Learned estimates of DFT results for possibly hypothetical materials (not calculations).

formula & symmetry & system & functional & remark & result \\
\hline
cubic BaSnO$_{3}$ (100) with a cubic InSb (111)A overlayer & - & - & ML-r²SCAN+rVV10 with HSE06 band edges & - & E$_{v}$(InSb) - E$_{v}$(BaSnO$_{3}$) 2.88 eV \\
Mn$_{6}$In$_{2}$C & P4/mmm & - & ML-r²SCAN, quasi-harmonic to first order & - & r2SCAN-calculated average linear thermal expansivity at T = 300 K 12.9 ×10⁻⁶ K⁻¹ \\
K$_{5}$LiLa$_{3}$H$_{30}$N$_{15}$ & P4$_{2}$/m & (100)-oriented surface, from the bulk band edges & ML-r2SCAN & - & VBM depth below vacuum 3.88 eV \\
RuAl (110)/ML HfS$_{2}$ contact & - & - & ML-r²SCAN+rVV10 with HSE06 band edges & this method failed a lab check & Schottky barrier Φ$_{n}$ 0.46 eV \\
Cs$_{2}$Rb$_{3}$Mg$_{20}$As$_{10}$P$_{5}$ & P$\bar{1}$ & - & ML-HSE06 & - & predicted band-gap energy 1.89 eV \\
two-layer NaTaCl$_{6}$ slab & - & - & ML-r²SCAN+rVV10 & this method failed a lab check & interfacial work of separation 0.217 J m-2 \\
NiAl (110)/ML Bi$_{2}$Se$_{3}$ contact & - & - & ML-r²SCAN+rVV10 with HSE06 band edges & this method failed a lab check & Schottky barrier Φ$_{n}$ -0.71 eV \\
Ag$_{2}$ZnTi$_{2}$ & R3m & - & ML-r2SCAN & - & ω$_{p}$ 3.22 eV \\